Surrogate-model predictions

With estimated HSE06, we obtain for As on Zr's site next to Li on Zr's site in monoclinic ZrO2 (remark: shallow levels aren't counted) a ε(0/-2) referenced to the valence band edge of 1.61 eV.

With surrogate HSE06, we obtain for the C monovacancy and an extra Ni atom between lattice sites on neighbouring sites in 4H-SiC (P63mc) (remark: shallow levels aren't counted) a thermodynamic +1/0 level above the valence band of 1.51 eV.

With estimated HSE06, we obtain for the nearest-neighbour pair of one La atom in place of a host Hf atom and the W_Hf substitutional defect in HfO2 (Pca21) (remark: shallow levels aren't counted) a (-1/-2) level measured from the valence band maximum of 4.91 eV.

Calculations on one N atom in an interstitial position and substitutional P on the Si site side by side in quartz (SiO2) (P3221) with estimated HSE06 (remark: shallow levels aren't counted) yield a position of the +1/0 level above the VBM of 2.09 eV.